Estimates for ideal, clean interfaces

surrogate r²SCAN+rVV10 predicts that hexagonal NbSi2 (0001) on hexagonal Ho (0001) has a work of interfacial separation of 3.28 J/m2.
surrogate r²SCAN+rVV10 predicts that trigonal AgScSe2 (0001) on rhombohedral InGaZnO4 (11-20) has a work of interfacial separation of 0.96 J/m2.